# Predictions of a model fitted to DFT for real and hypothetical materials (not first-principles results)

ML-r2SCAN predicts that CsSr2LaFe4Ir4Si4As4 (P4mm, no. 99) has a bulk modulus of 64 GPa.
ML-r2SCAN predicts that Al7Ta3O18 (P-1) has a bulk modulus of 210 GPa.
ML-r2SCAN gives Ir2AgSn (Fm-3m, no. 225) a bulk modulus of 216 GPa.
ML-r2SCAN gives Ba2LaPd8Pt (R-3m, no. 166) a bulk modulus of 106 GPa.
ML-r2SCAN predicts that SrMgGaSi2 (I-4m2, no. 119) has a bulk modulus of 58 GPa.
ML-r2SCAN predicts that HfTiBiAs (P-6m2, no. 187) has a bulk modulus of 108 GPa.
ML-r²SCAN+rVV10 predicts that C11H10Br2N4OZn (Fdd2, no. 43) has a bulk modulus of 14.2 GPa.
ML-r2SCAN gives Pt9CuGa2 (Cmmm, no. 65) a bulk modulus of 242 GPa.
ML-r2SCAN gives La9PPt6Rh (I-4) a bulk modulus of 73 GPa.
ML-r2SCAN predicts that Zr3RuAl2C (Fd-3m, no. 227) has a bulk modulus of 165 GPa.
ML-r2SCAN predicts that Ac3Zr2H9Pd (P-1, no. 2) has a bulk modulus of 75 GPa.
ML-r2SCAN predicts that Ce4MgAl3Pd4 (R3m, no. 160) has a bulk modulus of 74 GPa.